Rough figures, taken from calculations and perturbed at random

With approximate hybrid DFT (HSE06), we obtain for a nearest-neighbor Mg(Al)–C(Al) pair in alpha-aluminium oxide (remark: C_Al–Mg_Al(-5) has rearranged away from the named sites; the host may rearrange around C_Al–Mg_Al(-5); some electrons of C_Al–Mg_Al(-5) may be the host's own; C_Al–Mg_Al(-5) may not be converged; the host may rearrange around C_Al(-3)) an E_bind (C(Al)³⁻ + Mg(Al)⁻ + e⁻ -> (C(Al)-Mg(Al))⁵⁻, positive = bound) of -0.42 eV.
With approximate hybrid DFT (HSE06), we obtain for a nearest-neighbor Sn(Ga)–In(Ga) pair in monoclinic gallia an E_bind (In(Ga)⁰ + Sn(Ga)⁺ -> (In(Ga)-Sn(Ga))⁺, positive = bound) of 0.2 eV.
With approximate hybrid DFT (HSE06), we obtain for Cl on S's site next to N on S's site in 2H-MoS2 (P63/mmc) an E_bind (Cl(S)⁺ + N(S)⁻ -> (Cl(S)-N(S))⁰, positive = bound) of 1.15 eV.
Calculations on a nearest-neighbor H(i)–Sr(La) pair in A-lanthanum(III) oxide with approximate hybrid DFT (HSE06) yield an E_bind (Sr(La)⁻ + H(i)⁺ -> (Sr(La)-H(i))⁰, positive = bound) of 0.03 eV.
With approximate hybrid DFT (HSE06), we obtain for a nearest-neighbor Hf(Si)–Hf(Si) pair in alpha-quartz silicon dioxide a charge-state transition level (-/0) referenced to the VBM of 7.47 eV.
Calculations on a nearest-neighbor F(i)–B(Ga) pair in wurtzite gallium(III) nitride with approximate hybrid DFT (HSE06) (remark: B_Ga–F_i can rearrange into a lower defect) yield a charge-state transition level (-/0) referenced to the VBM of 2.14 eV.
Calculations on a nearest-neighbor Re(W)–Cl(S) pair in 2H-tungsten disulphide with approximate hybrid DFT (HSE06) (remark: the donor level of Re_W is probably too deep) yield an E_bind (neutral pair from neutral constituents, positive = bound) of 0.97 eV.
Calculations on a nearest-neighbor H(i)–Sr(La) pair in rhombohedral lanthanum aluminum oxide with approximate hybrid DFT (HSE06) yield an E_bind (neutral pair from neutral constituents, positive = bound) of 5.38 eV.
Calculations on a nearest-neighbor Zr(Y)–Ge(Y) pair in bixbyite yttrium(III) oxide with approximate hybrid DFT (HSE06) yield an E_bind (neutral pair from neutral constituents, positive = bound) of 2.92 eV.
Calculations on Lu on Hf's site next to Y on Hf's site in monoclinic HfO2 (P21/c) with approximate hybrid DFT (HSE06) (remark: the host may rearrange around Lu_Hf–Y_Hf(+2); the host may rearrange around Lu_Hf–Y_Hf(+1)) yield a charge-state transition level (+/2+) referenced to the VBM of 0.93 eV.
With approximate hybrid DFT (HSE06), we obtain for a nearest-neighbor Te(As)–Mg(Ga) pair in ZB gallium(III) arsenide an E_bind (Mg(Ga)⁻ + Te(As)⁺ -> (Mg(Ga)-Te(As))⁰, positive = bound) of 0.28 eV.
With approximate hybrid DFT (HSE06), we obtain for Y on Sn's site next to Y on Sn's site in alpha-SnO (P4/nmm) an E_bind (neutral pair from neutral constituents, positive = bound) of 0.09 eV.